Machine-learning estimates for materials that may not exist (not first-principles results)

According to ML-r2SCAN, In$_{5}$Ta$_{2}$Sc$_{2}$Mg$_{5}$ in #123 has a DOS at the Fermi level of 0.408 per eV per atom.
According to ML-r2SCAN, Zn$_{4}$CuCa$_{5}$ in #139 has an interband contribution to ε$_{2}$ at 2 eV of 5.94.
According to ML-r2SCAN, Co$_{3}$ZrLa$_{2}$Ge$_{3}$ in #38 has a C$_{33}$ of 148 GPa.
At the ML-r2SCAN level, HgCaSb in #194 shows a calculated density of 7.05 g/cc.
According to ML-r2SCAN, EuGa$_{2}$Si$_{4}$O$_{12}$ in #10 has a magnetization M of 0.358 μB per atom.
According to ML-r2SCAN, Mg6VZn2Pd6Au5 in P4mm has an interband contribution to ε$_{2}$ at 1 eV of 47.6.
At the ML-r2SCAN+rVV10 level, RbCa2Cl5 in Immm shows a predicted min. direct gap of 5.35 eV.
According to ML-r2SCAN, NpAmKF$_{11}$ in #62 (at T = 300 K) has a median mean free path Λ of thermal energy carriers of 3.9 nm.